Machine-learning estimates, not calculations

We ran ML-estimated HSE06 on N on O's site next to a vacancy of Zr in monoclinic ZrO2 [P21/c] and found that its fixed-charge binding energy for N_O(+1) + v_Zr(-1) → N_O–v_Zr(0) is 4.45 eV.
We ran surrogate HSE06 on the H interstitial and a single S atom replacing O on neighbouring sites in polar orthorhombic HfO2 and found that its binding energy associated with S_O(+4) + H_i(+1) → S_O–H_i(+5) is -0.34 eV.
When a nearest-neighbor pair of a Zn atom occupying a Ga site and Ge on the Ga site in monoclinic Ga2O3 is calculated with ML-HSE06, the binding energy (positive if they attract) (between neutral defects) is 3.72 eV.
When a nearest-neighbor pair of a Zr atom occupying a Ga site and Sn replacing a Ga atom in zinc-blende GaAs is calculated with ML-estimated HSE06, the energy released by the reaction Sn_Ga(+1) + Zr_Ga(+1) + 2 e⁻ → Sn_Ga–Zr_Ga(0) is -0.26 eV.
When an extra, interstitial Mn atom next to an O atom at an interstitial site in crystalline InGaZnO4, with Ga and Zn ordered in rows is calculated with estimated HSE06, the fixed-charge binding energy for Mn_i(0) + O_i(0) → Mn_i–O_i(0) is 1.63 eV.
When Be on the Al sublattice immediately neighbouring substitutional C on the Al site in α-Al2O3 is calculated with ML-estimated HSE06, the binding energy (positive if they attract) (Be_Al(-1) + C_Al(-3) + 2 e⁻ → Be_Al–C_Al(-6)) is 0 eV.
When the Ti_Zn-V_Te pair in sphalerite ZnTe is calculated with ML-predicted HSE06, the binding energy (positive if they attract) (Ti_Zn(+1) + v_Te(+2) → Ti_Zn–v_Te(+3)) is -0.4 eV.
When K occupying one Al site and a single Ti atom replacing Al side by side in w-AlN is calculated with estimated HSE06, the binding energy for K_Al(-1) + Ti_Al(+1) → K_Al–Ti_Al(0) is 1.04 eV.
We ran ML-estimated HSE06 on the nearest-neighbour pair of Sr on the Ti sublattice and a single Al atom replacing Ti in rutile TiO2 [P42/mnm] and found that its defect-pair binding energy for Al_Ti(-1) + Sr_Ti(-2) → Al_Ti–Sr_Ti(-3) is 0.06 eV.
When Zn occupying one Si site paired with Sn substituting for Ge at nearest-neighbour distance in zinc-blende SiGe [F-43m] (an ordered alloy) is calculated with ML-predicted HSE06, the charge-conserving binding energy for Sn_Ge(0) + Zn_Si(-2) → Sn_Ge–Zn_Si(-2) is -0.03 eV.
When In on the Ti site next to a Li_Ti substitution in tetragonal SrTiO3 [I4/mcm] is calculated with ML-HSE06, the binding energy associated with In_Ti(-1) + Li_Ti(-1) + h⁺ → In_Ti–Li_Ti(-1) is 0.26 eV.
We ran estimated HSE06 on the first-neighbour pair formed by the I_Se substitutional defect and the Cu_W substitutional defect in bulk 2H-WSe2 and found that its binding energy of the complex formed via Cu_W(-2) + I_Se(+1) → Cu_W–I_Se(-1) is 1.2 eV.
When the C vacancy and Pt at a site normally held by Si on neighbouring sites in 3C-SiC is calculated with surrogate HSE06, the stabilization energy of the pair in Pt_Si(-1) + v_C(0) → Pt_Si–v_C(-1) is 3.42 eV.
When Ge on the Si site paired with Pt in place of one Si atom in diamond cubic Si is calculated with ML-predicted HSE06, the binding energy (positive if they attract) (between neutral defects) is 0.1 eV.
When one As atom in place of a host Si atom as a nearest neighbour of one Hf atom in place of a host Si atom in low quartz (SiO2) is calculated with ML-HSE06, the pair binding energy (As_Si(+1) + Hf_Si(0) → As_Si–Hf_Si(+1)) is 0.26 eV.
We ran ML-predicted HSE06 on the nearest-neighbour configuration of one Hf atom in place of a host Mo atom and the N-on-S substitution in 2H-MoS2 [P63/mmc] and found that its binding energy, neutral complex from neutral partners is 0.48 eV.